Machine-learning estimates, not calculations

hexagonal Ta$_2$GaC(0001) deposited on cubic Na$_2$S(111) was studied in ML-estimated r²SCAN+rVV10 (remark: this method failed a lab check: work of separation), where its ideal work of separation (W$_{sep}$) equals 0.9 J m-2. Pt3Sn(111) on Sc-ended ScB2(0001) (aluminium diboride structure) was studied in ML-estimated r²SCAN+rVV10 (remark: this method has passed no lab check, and failed one on pairs that react), where its separation work equals 4.3 J m-2. cubic Ni$_3$Ge(100) deposited on tetragonal Mo$_2$B(001) was studied in ML-estimated r²SCAN+rVV10, where its ideal work of separation (W$_{sep}$) equals 6.1 J m-2. orthorhombic Pd$_7$Se$_4$(010) deposited on rhombohedral LaCuO$_3$(01$\bar{1}$2) was studied in ML-estimated r²SCAN+rVV10, where its ideal work of separation (W$_{sep}$) equals 1.9 J m-2. cubic LaZn(100) deposited on tetragonal SrO$_2$(001) was studied in ML-estimated r²SCAN+rVV10 (remark: this method failed a lab check: work of separation), where its ideal work of separation (W$_{sep}$) equals 6.8 J m-2. Within ML-estimated r²SCAN+rVV10, Cu$_3$Au(111)/TiO$_2$(101) (anatase type) (remark: this method failed a lab check: a work of adhesion's change between two substrates) is found to have a separation work of 0.7 J m-2. Within ML-estimated r²SCAN+rVV10, cubic Rh(111) deposited on cubic ErMg(111) is found to have an ideal work of separation (W$_{sep}$) of 4.2 J m-2. cubic Mo$_3$Ga(111) deposited on tetragonal HfGeO$_4$(112) was studied in ML-estimated r²SCAN+rVV10 (remark: this method failed a lab check: work of separation), where its ideal work of separation (W$_{sep}$) equals 2.6 J m-2. Within ML-estimated r²SCAN+rVV10, cubic FeRh(110) deposited on tetragonal TaMoN(001) is found to have an ideal work of separation (W$_{sep}$) of 2.2 J m-2. rhombohedral MoB$_2$(10$\bar{1}$4) deposited on orthorhombic BiTi$_8$O$_7$(010) was studied in ML-estimated r²SCAN+rVV10, where its ideal work of separation (W$_{sep}$) equals 2.8 J m-2. Within ML-estimated r²SCAN+rVV10, CuPd(110) on NbC(001) (rock salt structure) (remark: this method has passed no lab check, and failed one on pairs that react) is found to have a separation work of 2.7 J m-2. orthorhombic NiGe(101) deposited on orthorhombic Ba$_2$ZnBi$_2$(110) was studied in ML-estimated r²SCAN+rVV10 (remark: this method failed a lab check: work of separation), where its ideal work of separation (W$_{sep}$) equals 1.3 J m-2. Within ML-estimated r²SCAN+rVV10, hexagonal Ru(0001) deposited on orthorhombic YSi(010) is found to have an ideal work of separation (W$_{sep}$) of 3 J m-2. tetragonal Ba$_2$PbO$_4$(112) deposited on hexagonal AlN(10$\bar{1}$0) was studied in ML-estimated r²SCAN+rVV10, where its ideal work of separation (W$_{sep}$) equals 2.1 J m-2. Within ML-estimated r²SCAN+rVV10, orthorhombic SrZnO$_2$(101) deposited on rhombohedral CdCl$_2$(0001) is found to have an ideal work of separation (W$_{sep}$) of 0.4 J m-2. Within ML-estimated r²SCAN+rVV10, rhombohedral CaUO$_4$(01$\bar{1}$2) deposited on tetragonal K$_2$MgH$_4$(001) is found to have an ideal work of separation (W$_{sep}$) of 0.4 J m-2. Within ML-estimated r²SCAN+rVV10, cubic TbTe(100) deposited on rhombohedral NiCl$_2$(0001) (remark: this method failed a lab check: work of separation) is found to have an ideal work of separation (W$_{sep}$) of 0.5 J m-2. Within ML-estimated r²SCAN+rVV10, hexagonal Co(0001) deposited on orthorhombic GeS(100) (remark: this method failed a lab check: work of separation) is found to have an ideal work of separation (W$_{sep}$) of 1.5 J m-2. Within ML-estimated r²SCAN+rVV10, monoclinic TaS$_3$(10$\bar{1}$) deposited on GaSe(0001) (P6$_3$/mmc) (remark: this method failed a lab check: work of separation) is found to have an ideal work of separation (W$_{sep}$) of 0.2 J m-2. Within ML-estimated r²SCAN+rVV10, P6/mmm SrAg5(0001) on P63/mmc TaS2(0001) is found to have an ideal work of separation (W$_{sep}$) of 1.8 J m-2. Pnma PdSi(011) on Pnma Ir3Si4(100) was studied in ML-estimated r²SCAN+rVV10, where its ideal work of separation (W$_{sep}$) equals 3.3 J m-2. hexagonal Mo$_2$GaC(0001) deposited on cubic BP(111)B was studied in ML-estimated r²SCAN+rVV10 (remark: this method failed a lab check: work of separation), where its ideal work of separation (W$_{sep}$) equals 3.5 J m-2. Pb(111)/C(0001) (graphite type) was studied in ML-estimated r²SCAN+rVV10 (remark: this method failed its lab check), where its separation work equals 0.4 J m-2. Within ML-estimated r²SCAN+rVV10, I4/mmm Rb2CaH4(001) on P3221 SiO2(10-11) is found to have an ideal work of separation (W$_{sep}$) of 0.8 J m-2.